Machine-learning estimates for known or invented materials (not calculations).

formula  method  remark  unrelaxed W_ad [J/m^2]
film of BaHf on a-ZrO₂  ML-r²SCAN  a learned potential made the glass  2.84
Ta3Co on amorphous HfSiO4  ML-r²SCAN  a learned potential made the glass  2.21